Estimated by a model fitted to DFT

surrogate r2SCAN+rVV10 run on trigonal ZrTe2(0001)/cubic Tl2PtCl6(111) (remark: this method failed a lab check: work of separation) finished: work of separation = 0.3 J/m²
surrogate r2SCAN+rVV10 run on B2 TiRe(111)/cubic AcH2(111) finished: work of separation = 3.1 J/m²